Formula	Functional	Remark	n-type SBH [eV]
RhSb on ZnS(110)	ML-r2SCAN with HSE06 band edges	this method failed a lab check	1.77
TiAl3/AlGaAs2(110) metal-semiconductor junction	ML-r2SCAN with HSE06 band edges	this method failed a lab check	0.72